Surrogate-model predictions

Q: What does ML-HSE06 give for an interstitial Co atom paired with one Pd atom in place of a host Si atom at nearest-neighbour distance in silicon?
A: The binding energy of the neutral pair is 1.2 eV.

Q: What does estimated HSE06 give for Lu occupying one Mg site next to one B atom in place of a host Mg atom in MgO (Fm-3m)?
A: The binding energy associated with B_Mg(-1) + Lu_Mg(+1) → B_Mg–Lu_Mg(0) is 1.2 eV.